# Predictions of a model fitted to DFT for known or invented materials

| crystal | symmetry | theory | refractive index at long wavelengths |
|---|---|---|---|
| LaMnO6Te | P312, trigonal | ML-r2SCAN+U shifted to the HSE06 gap | 1.96 |
| GaLiN2Na2 | Ibam, orthorhombic | ML-r2SCAN shifted to the HSE06 gap | 2.09 |
| BrCsO8Se2 | C2/m, monoclinic | ML-r2SCAN shifted to the HSE06 gap | 1.76 |
| AsI2PSr4 | P2/m, monoclinic | ML-r2SCAN+rVV10 shifted to the HSE06 gap | 2.31 |
| H13Mo2N3O8 | C2, monoclinic | ML-r2SCAN+rVV10 shifted to the HSE06 gap | 1.79 |
| CaCoCs2F6 | P2/m, monoclinic | ML-r2SCAN+U shifted to the HSE06 gap | 1.523 |
| AgCo(SO4)2 | C2/m | ML-r2SCAN+U shifted to the HSE06 gap | 2.17 |
| Ag3F6Ni | P21/c, monoclinic | ML-r2SCAN+U shifted to the HSE06 gap | 2.17 |